Estimates, from a fitted model

Columns: ML-estimated thermal conductivity [W/(m K)]; ML-estimated bulk modulus [gigapascals]; ML-estimated Debye temperature Θ_D [kelvin]; ML-estimated volume per atom [Å³]
CaK3I5: 0.88, 12.8, 132, 43
Yb3B5O12: 7.6, 171, 598, 9.8
Nb0.94Ta0.06Se2: 4.17, 47.8, 224, 22
FeSnSe3: 2.49, 32.7, 186, 24
F4LiLu0.31Y0.69: 4.32, 84, 401, 11.8
K2CdSiS4: 1.04, 25.5, 235, 25
IBiSCl2: 0.497, 17.7, 134, 31
EuTiNbBi2O9: 1.27, 107, 362, 13.1
Nb0.9Ta0.1Cl4 [C2/m]: 1.39, 17.5, 186, 25
MgGa4Se6.92O0.08: 1.57, 42.5, 235, 25
ZnCS3: 1.66, 29.1, 267, 19.5
ZrS5: 4.09, 23.2, 227, 22
RePb3I2O5: 0.82, 27.5, 142, 22
SrH4SeO6: 1.07, 36.3, 316, 11.5
Ga2Cu2GeS6 [Cc]: 1.95, 65, 326, 19.5
Ti0.87Y0.13O1.926: 2.40, 182, 619, 10.9
Li3TbSe3: 1.89, 41.1, 284, 21
Ga2Co: 34.8, 128, 411, 14.3
NbCoO2: 6.3, 189, 444, 11.3
Nb2SB0.8Rb0.2: 17.3, 159, 431, 15.5
RuAl2S5 [Pnnm]: 2.78, 81, 412, 17.6
GeSbSe3: 1.03, 35.5, 197, 27
Cs2N2O6Se: 0.81, 16.9, 173, 18.8
Cr0.2Re0.8O2: 8.6, 241, 505, 10.5
CuBiSeCl2: 0.82, 41.2, 192, 23
Sr3Al2As4: 1.90, 49.5, 273, 27
Yb5Co2Mo: 1.37, 45.6, 152, 24
Cu2.5Ag0.5AsS4: 1.20, 76, 300, 19.0
Cu2Sb3: 26.4, 65, 238, 22
KCaF3: 4.44, 50, 419, 16.8
Zr2P: 12.9, 137, 371, 18.7
KTlI2: 0.461, 12.8, 108, 41